Every entry in this file is a machine-learned estimate of what the listed functional would return, not a calculated or measured result. Some random noise has been added.

This section concerns interstitial Sc at the interface of Ge(110) with an overlayer of Ir2Si (remark: an idealized interface), whose interface segregation energy in ML-predicted r2SCAN is -3.1 eV.
The predicted separation energy per unit area (after relaxation, impurity kept on the side that minimizes the energy) for the Au(001)/C-ended WC(0001) (tungsten carbide structure) junction incorporating 4.6 atoms/nm² of O (remark: this method has passed no lab check, and failed one on pairs that react), using ML-predicted r2SCAN+rVV10, is about 1.6 J/m2.
Method: ML-predicted r2SCAN; property: work of separation; structure: Tl(0001) in contact with Mo2C(110) (ζ-Fe2N structure) across an interface containing 13.4 B atoms per square nanometre (remark: not checked against measurements); value: 0.59 J/m2.
What does ML-predicted r2SCAN give for the relaxed separation work of the Ru(0001)/Ta2O5(100) (B-type pentoxide structure) interface after the addition of N at 3/4 monolayer coverage (remark: not checked against measurements)? 0.04 J/m2.
Within ML-predicted HSE06, the neutral complex binding energy for a complex of one Hf atom in place of a host Be atom and substitutional P on the O site at nearest-neighbour separation in wurtzite BeO comes to 5.35 eV.
Our ML-predicted HSE06 estimate of the binding energy for the Hf_i defect next to La substituting for Si in HfSiO4 (I41/amd) (remark: all defects neutral) is about 8.2 eV.
For the interstitial binding energy (relative to the existing neutral cluster and a distant neutral interstitial, positive if bound) for the B3V cluster in germanium with an extra Zn atom between lattice sites attached, the ML-predicted HSE06 value is 4.3 eV.
Using ML-predicted r2SCAN, we find that the dopant segregation energy (positive if the dopant prefers the semiconductor interior to every interface site) for the Ni_i defect at the boundary between Si(001) and a film of NiSb (remark: an idealized interface) is -1.7 eV.
The value we adopt for the ML-predicted r2SCAN dopant segregation energy of substitutional Mg on the Si site placed at the PtGe2-on-Si(001) interface (remark: an idealized interface) is -3.4 eV.
Question: For an extra Co atom between lattice sites immediately neighbouring Te occupying one O site in HfZrO4, what is the pair binding energy (neutral charge states, negative if unbound) in ML-predicted HSE06? Answer: 0.18 eV.
